Machine-learning estimates, not calculations

Compound, Space group, Case, Method, Remark, Result
4H-SiC, -, Al_Si–Cl_C pair, ML-predicted HSE06, -, binding energy (positive if they attract) (Al_Si(-1) + Cl_C(+1) → Al_Si–Cl_C(0)) 1.33 eV
m-ZrO2, -, Fe_Zr–V_Zr pair, surrogate HSE06, shallow levels aren't counted, transition level above valence band (+1/0) 0.79 eV
β-Ga2O3, C2/m, Zn on Ga's site next to interstitial Mn, ML-estimated HSE06, -, binding energy (positive if they attract) (Zn_Ga(-1) + Mn_i(0) → Zn_Ga–Mn_i(-1)) 0.27 eV
alpha-Al2O3, R-3c, Be on Al's site next to Be on Al's site, surrogate HSE06, shallow levels aren't counted, transition level above valence band (+2/+1) 0.52 eV
polar orthorhombic HfO2, "Pca2_1, no. 29", La_Hf–P_O pair, ML-HSE06, shallow levels aren't counted, transition level above valence band (+2/0) 2.59 eV
wurtzite GaN, -, Hf_Ga–C_i pair, ML-predicted HSE06, shallow levels aren't counted, transition level above valence band (+2/+1) 1.21 eV
2H-AlN, -, Si_Al–Ta_Al pair, estimated HSE06, -, binding energy (positive if they attract) (Si_Al(+1) + Ta_Al(+1) → Si_Al–Ta_Al(+2)) -0.38 eV
cubic Y2O3, -, Ca_Y–Fe_i pair, surrogate HSE06, -, binding energy (positive if they attract) (Ca_Y(-1) + Fe_i(+2) → Ca_Y–Fe_i(+1)) 0.93 eV